* Ba16Cu7AgO28 [No. 12]: ML-r2SCAN+U shifted to the HSE06 gap predicted E_onset − Eg 0.07 eV
* NaCa3P2H [No. 1]: ML-r2SCAN+rVV10 shifted to the HSE06 gap predicted E_onset − Eg 0.21 eV
* K3W4Br5Cl8 [No. 189]: ML-r2SCAN+U+rVV10 shifted to the HSE06 gap predicted E_onset − Eg 0.09 eV
* Cs2PbGeCl6 [No. 225]: ML-r2SCAN+rVV10 shifted to the HSE06 gap predicted E_onset − Eg 0.05 eV